Estimated by a model fitted to DFT

ML-r2SCAN+rVV10 gives Cu (001) bonded to orthorhombic perovskite-type CaTiO3 (001) (remark: this method failed a lab check: a work of adhesion's change between two substrates) a work of separation of 0.97 J/m². ML-r2SCAN+rVV10 predicts that a film of Ti3AlN (110) [Pm-3m] on Ge (110) [Fd-3m] (remark: this method failed a lab check: work of separation) has a work of separation of 4.33 J/m². ML-r2SCAN+rVV10 gives a film of AgScSe2 (0001) [P-3m1] on Pd3P2S8 (0001) [P-3m1] a work of separation of 0.39 J/m². ML-r2SCAN+rVV10 gives a film of Nb2AlC (0001) [P63/mmc] on LiPd (0001) [P-6m2] a work of separation of 4.35 J/m². ML-r2SCAN+rVV10 predicts that a film of Pt3Ge2 (001) [Pnma] on TiGa3 (101) [I4/mmm] has a work of separation of 2.34 J/m². ML-r2SCAN+rVV10 gives a film of BN (100) [F-43m] on ZrSe3 (001) [P21/m] a work of separation of 0.47 J/m². ML-r2SCAN+rVV10 gives a film of TaC (100) [Fm-3m] on NbAs2 (001) [C2/m] a work of separation of 2.79 J/m². ML-r2SCAN+rVV10 gives a film of CuNbO3 (021) [C2/m] on CaMgC2O6 (10-14) [R-3] a work of separation of 0.72 J/m². ML-r2SCAN+rVV10 predicts that Cmcm Nb2B3(111) on F-43m TaRuSb(110) (remark: this method failed a lab check: work of separation) has a work of separation of 3.24 J/m². ML-r2SCAN+rVV10 gives a film of LiTl (110) [Pm-3m] on Fe (100) [Im-3m] a work of separation of 2.59 J/m². ML-r2SCAN+rVV10 predicts that a film of CuAu (101) [P4/mmm] on TmOI (001) [P4/nmm] (remark: this method failed a lab check: work of separation) has a work of separation of 0.45 J/m². ML-r2SCAN+rVV10 gives Fm-3m Ir(111) on P-3m1 CaO2H2(0001) (remark: this method failed a lab check: work of separation) a work of separation of 0.56 J/m². ML-r2SCAN+rVV10 predicts that a film of Ti2AlC (0001) [P63/mmc] on RbAlF4 (001) [P4/mbm] (remark: this method failed a lab check: work of separation) has a work of separation of 0.05 J/m². ML-r2SCAN+rVV10 predicts that R-3m CuAlO2(01-12) on P31c Ge3N4(10-10) has a work of separation of 1.39 J/m². ML-r2SCAN+rVV10 gives a film of CrB4 (101) [Pnnm] on Ti (10-11) [P63/mmc] a work of separation of 5.26 J/m². ML-r2SCAN+rVV10 gives a film of ZnAs2 (100) [P21/c] on NaCl (100) [Fm-3m] a work of separation of 0.22 J/m². ML-r2SCAN+rVV10 predicts that a film of GdVO4 (100) [I41/amd] on NiBr2 (0001) [R-3m] has a work of separation of 0.35 J/m². ML-r2SCAN+rVV10 predicts that a film of Cu (100) [Fm-3m] on AgI (100) [F-43m] (remark: this method failed a lab check: work of separation) has a work of separation of 1.01 J/m². ML-r2SCAN+rVV10 gives a film of NbTe4 (100) [P4/mcc] on Zr2N2S (0001) [P63/mmc] (remark: this method failed a lab check: work of separation) a work of separation of 0.49 J/m². ML-r2SCAN+rVV10 predicts that a film of Nb4N5 (001) [I4/m] on Zr2Si (001) [I4/mcm] has a work of separation of 3.86 J/m². ML-r2SCAN+rVV10 predicts that a film of Nb3Al2C (100) [P4132] on Pt (100) [Fm-3m] has a work of separation of 5.56 J/m². ML-r2SCAN+rVV10 gives a film of TmMg (100) [Pm-3m] on Rh (100) [Fm-3m] a work of separation of 4.79 J/m². ML-r2SCAN+rVV10 gives a film of Ca4P2O (001) [I4/mmm] on AlTaO4 (001) [Pbcn] a work of separation of 1.06 J/m². ML-r2SCAN+rVV10 gives Cmcm Pd3Te2(110) on I4/mmm In(101) a work of separation of 1.72 J/m².